Crystal; Symmetry; System; Theory; Remark; Result
GaP(110) contacted by WNi4; -; -; ML-r2SCAN; -; energy per unit interface area 0.6 J m-2
orthorhombic Rb2TiSeS2(1 3 1) surface; Cmcm; -; ML-r2SCAN+rVV10; -; ionisation energy 4.6 eV
NaBi5Te11Pt9S24; P-1; -; ML-r2SCAN+rVV10; -; ΔE_f -0.4 eV atom⁻¹
orthorhombic LaP3O9; C222_1; -; ML-r2SCAN; -; ΔE_f -2.7 eV atom⁻¹
rhombohedral HgIn4As4Te; R3m; As-site Ca, under the most favorable growth conditions for the defect; ML-r2SCAN+rVV10 with HSE06 band edges; further charges may be stable; midgap formation energy 2.5 eV
rhombohedral intermetallic Rb3Ag3Bi2; R-3m; -; ML-r2SCAN+rVV10; -; effective mass of holes 0.9 m_0
tetragonal potassium manganese sulfide (KMn2S2); I4/mmm; -; ML-r2SCAN and r2SCAN+rVV10; -; ε_inf 5.8
Hf4TcN4; I4/m; -; ML-r2SCAN; -; shear elastic modulus 155 GPa